Surrogate-model predictions

With surrogate hybrid DFT (HSE06), we obtain for Te on O's site next to interstitial vanadium (V, which isn't a vacancy) in monoclinic HfO2 (P21/c) (remark: shallow levels aren't counted) a (5+/3+) thermodynamic transition level above the valence band edge of 1.36 eV. With surrogate HSE06, we obtain for Be on C's site next to Sc on Si's site in 4H-SiC (P63mc) (remark: shallow levels aren't counted) a ε(-2/-3) above the valence band maximum of 2.9 eV.